Surrogate-model predictions

With ML-estimated r2SCAN+rVV10, we obtain for HfSi2(021) deposited on monoclinic Ga2O3(100) (remark: this method failed a lab check: work of separation) an interface separation energy of 0.55 J/m².

Calculations on LuMg(110) deposited on Au(100) with ML-estimated r2SCAN+rVV10 yield an interface separation energy of 3.65 J/m².

Calculations on Pm-3m TiRu(110) on I4/mcm Ta2Si(211) with ML-estimated r2SCAN+rVV10 yield an interface separation energy of 4.85 J/m².

With ML-estimated r2SCAN+rVV10, we obtain for In(110) deposited on YZn(100) an interface separation energy of 2.3 J/m².

With ML-estimated r2SCAN+rVV10, we obtain for Al(111) deposited on Ni3B(010) an interface separation energy of 4.61 J/m².

Calculations on Al(111) deposited on TiAl(001) with ML-estimated r2SCAN+rVV10 yield an interface separation energy of 4.06 J/m².

With ML-estimated r2SCAN+rVV10, we obtain for R-3c Ni3C(01-12) on P42/mnm MgTa2O6(101) (remark: this method failed a lab check: work of separation) an interface separation energy of 1.4 J/m².

With ML-estimated r2SCAN+rVV10, we obtain for SrPd2(110) deposited on Ti2O(01-11) an interface separation energy of 2.46 J/m².

Calculations on CrB(021) deposited on LaRh(010) with ML-estimated r2SCAN+rVV10 yield an interface separation energy of 3.56 J/m².

Calculations on Pt(111) on a MoO2(−101) substrate with ML-estimated r2SCAN+rVV10 (remark: this method has passed no lab check, and failed one on pairs that react) yield a work of interfacial separation per unit area of 1.12 J/m².

With ML-estimated r2SCAN+rVV10, we obtain for Cu(100) deposited on cubic HfO2(110) (remark: this method failed a lab check: work of separation) an interface separation energy of 1.28 J/m².

With ML-estimated r2SCAN+rVV10, we obtain for HfS2(0001) deposited on As2Te3(001) an interface separation energy of 0.27 J/m².